Estimates for ideal, clean interfaces

Co2Al9 (101)/MgGeAs2 (100) by ML-estimated r²SCAN+rVV10 (remark: this method failed a lab check: work of separation) -> work of separation 2.08 J/m²